- Cr₂KLaO₈ [C2/m]: ML-r2SCAN Fröhlich electron-phonon coupling parameter for holes 8.8
- TmScN2 [R-3m]: ML-r2SCAN Fröhlich electron-phonon coupling parameter for holes 0.74
- Be₃Ge₂HfO₉ [Cmcm]: ML-r2SCAN Fröhlich electron-phonon coupling parameter for holes 4.1
- AsIrP [P2₁/c]: ML-r2SCAN Fröhlich electron-phonon coupling parameter for holes 0.183